Surrogate-model predictions

Calculations on Be at a site normally held by Mg immediately neighbouring the B_Mg substitutional defect in rock-salt MgO with ML-estimated HSE06 (remark: shallow levels aren't counted) yield a CBM-referenced depth of ε(0/-1) of 0.87 eV.
With ML-estimated HSE06, we obtain for a missing Ge atom paired with an extra, interstitial Cu atom in zinc-blende SiGe (space group F-43m) (an ordered alloy) (remark: shallow levels aren't counted) a ε(+1/0) measured down from the conduction band edge of 1.03 eV.
With estimated HSE06, we obtain for Ga at an Al site paired with a C_i interstitial in alpha-Al2O3 (space group R-3c) (remark: shallow levels aren't counted) a E_C − ε(-3/-4) of 0.18 eV.
Calculations on a Mn atom occupying a Si site next to a vacancy on the Hf site in hafnon, HfSiO4 with ML-estimated HSE06 (remark: shallow levels aren't counted) yield a +2/+1 level below the conduction band minimum of 6.72 eV.
Calculations on an O_i interstitial beside Al at a Zr site in monoclinic ZrO2 with ML-predicted HSE06 (remark: shallow levels aren't counted) yield a transition level below conduction band (+1/0) of 3.76 eV.
With ML-estimated HSE06, we obtain for Y at a site normally held by Al paired with the Fe_Al substitutional defect at nearest-neighbour distance in wurtzite AlN (remark: shallow levels aren't counted) a 0/-1 thermodynamic level below the CBM of 2.28 eV.
With ML-HSE06, we obtain for the nearest-neighbour configuration of the W-on-Hf substitution and a single Be interstitial in monoclinic HfO2 (space group P21/c) (remark: shallow levels aren't counted) a +2/+1 level below the conduction band minimum of 1.49 eV.
With ML-HSE06, we obtain for one P atom in place of a host Si atom and Cl on the Si sublattice on neighbouring sites in 3C-SiC (space group F-43m) (remark: shallow levels aren't counted) an energy of the +4/+3 transition below the conduction band bottom of 2.2 eV.
Calculations on the first-neighbour pair formed by one Y atom in place of a host La atom and interstitial C in A-type La2O3 with ML-predicted HSE06 (remark: shallow levels aren't counted) yield a charge transition level (+2/0) below the conduction band minimum of 2.27 eV.
Calculations on B on the Zr sublattice in the first coordination shell of a single F atom replacing O in Hf0.5Zr0.5O2 in hafnia's polar orthorhombic form, with Hf and Zr in alternate (001) planes with estimated HSE06 (remark: shallow levels aren't counted) yield a transition level below conduction band (0/-2) of 0.45 eV.
Calculations on Ca occupying one Ga site paired with substitutional C on the N site at nearest-neighbour distance in wurtzite GaN with ML-predicted HSE06 (remark: shallow levels aren't counted) yield a ε(-1/-2) measured down from the conduction band edge of 0.83 eV.
Calculations on the Be_In-Cl_i complex in bixbyite In2O3 (space group Ia-3) with ML-predicted HSE06 (remark: shallow levels aren't counted) yield a +1/0 thermodynamic level below the CBM of 1.77 eV.
Calculations on S substituting for Si next to one Hf atom in place of a host Si atom in silicon with estimated HSE06 (remark: shallow levels aren't counted) yield a +2/+1 transition level relative to the CBM (downward) of 0.67 eV.
With surrogate HSE06, we obtain for the As_O-As_Si pair in low quartz (SiO2) (remark: shallow levels aren't counted) a distance of the 0/-2 level below the conduction band of 1.87 eV.